Approximate values from a learned model for real and hypothetical materials (not calculations)

Q: What does ML-r2SCAN+rVV10 give for amorphous Ge–Te–Se (6 at.% Ge, 4 at.% Te and 90 at.% Se) (remark: a learned potential made the glass)?
A: The Young's modulus is 12.1 GPa.

Task: estimate the ML-r2SCAN with HSE06 band edges result for interstitial H in AgBi3O2(PO4)2 (space group P1) (remark: further charges may be stable).
Answer: transition level above valence band (+1/0) 2.77 eV

Task: estimate the ML-r2SCAN+rVV10 with HSE06 band edges result for TiAl(101) in contact with matlockite-type LaOBr(001).
Answer: electron barrier 1.19 eV

Task: estimate the ML-r2SCAN result for SrZnBe2F8 (space group C2/m).
Answer: mean lattice thermal conductivity with one isotope of each element at 300 K by the Boltzmann equation in r2SCAN 1.72 W/(m K)

Q: What does ML-r2SCAN give for Bi2BrO4Tm (space group P4/mmm)?
A: The static dielectric constant is 23.3.

Task: estimate the ML-HSE06 + SOC result for Hg0.25Mg0.75S0.75Se0.25/InP on GaAs(001) (remark: this method failed a lab check).
Answer: hole barrier from the first layer into the second -1.17 eV

Q: What does ML-HSE06 give for interstitial O in C7H5N3O2 (space group P-1) (remark: further charges may be stable)?
A: The transition level above valence band (+1/0) is 0.40 eV.

Q: What does ML-r2SCAN give for AgBi2Sn(001) surface (space group P4/nmm)?
A: The work function is 4.20 eV.

Task: estimate the ML-r2SCAN+rVV10 result for Im-3m Ta(111) on I-42d CuGaS2(101) (remark: this method failed a lab check).
Answer: work of separation 3.13 J/m²

Q: What does ML-r2SCAN give for amorphous MgHfOx (Mg:Hf = 62:38) (remark: a learned potential made the glass)?
A: The static dielectric constant is 14.5.

Task: estimate the ML-r2SCAN result for CdHf2O6Sr (space group Pmc21).
Answer: shear modulus 89 GPa

Q: What does ML-r2SCAN give for largely disordered ZrTl on amorphous Al2O3 with 4.5 O/nm² between them (remark: a learned potential made the glass; this method failed a lab check)?
A: The effective work function is 3.99 eV.

Task: estimate the ML-HSE06 + SOC result for an InGaAs (75% In)/In0.5Ga0.5As0.875P0.125 heterostructure grown on In0.25Ga0.75As(001) (remark: this method failed a lab check).
Answer: hole barrier from the first layer into the second 0.16 eV

Q: What does ML-r2SCAN+rVV10 give for amorphous LaHfAlYOx (La:Hf:Al:Y = 42:25:17:16) (remark: a learned potential made the glass)?
A: The density is 6.45 g/cm³.

Task: estimate the ML-r2SCAN result for Ca2Mn3Si4Sr3 (space group C2/m).
Answer: estimated band gap 0.00 eV

Q: What does ML-r2SCAN give for Au2Ho15Pd6Sn4Zr14 (space group Pbam)?
A: The plasma frequency is 1.82 eV.